L21 Co2NbGa / ML-DFT (r2SCAN) / phonon contribution to the Helmholtz free energy (T = 298 K): -5 meV atom⁻¹
tetragonal Ag1 As1 Li2 S4 (I-42m) / ML-DFT (r2SCAN) / phonon contribution to the Helmholtz free energy (T = 298 K): -5 meV atom⁻¹
LiLu2OsO6 (P21/c) / ML-DFT (r2SCAN) / phonon contribution to the Helmholtz free energy (T = 298 K): 35 meV atom⁻¹
orthorhombic As3 Ir3 Sc1 W10 (Pmc21) / ML-DFT (r2SCAN) / phonon contribution to the Helmholtz free energy (T = 298 K): -22 meV atom⁻¹
triclinic Ca2 O6 Rb3 Ta1 (P-1) / ML-DFT (r2SCAN) / phonon contribution to the Helmholtz free energy (T = 298 K): 7 meV atom⁻¹
Sr3SnTe4 (Ccce) / ML-r2SCAN+rVV10 / phonon contribution to the Helmholtz free energy (T = 298 K): -68 meV atom⁻¹
orthorhombic Cl3 S1 V1 (Aem2) / ML-r2SCAN+rVV10 / phonon contribution to the Helmholtz free energy (T = 298 K): -12 meV atom⁻¹
monoclinic Ba1 Nb2 O9 Sc2 V1 (Cm) / ML-r2SCAN+U / phonon contribution to the Helmholtz free energy (T = 298 K): 38 meV atom⁻¹
CuCaF4 (P4/mmm) / ML-DFT (r2SCAN) / phonon contribution to the Helmholtz free energy (T = 298 K): 16 meV atom⁻¹
monoclinic Cl8 Ni1 Sc2 (C2/m) / ML-r2SCAN+U+rVV10 / phonon contribution to the Helmholtz free energy (T = 298 K): -17 meV atom⁻¹
monoclinic As1 Gd1 O5 Sr1 (C2/c) / ML-DFT (r2SCAN) / phonon contribution to the Helmholtz free energy (T = 298 K): 28 meV atom⁻¹
FePS4 (P21/c) / ML-r2SCAN+U / phonon contribution to the Helmholtz free energy (T = 298 K): 9 meV atom⁻¹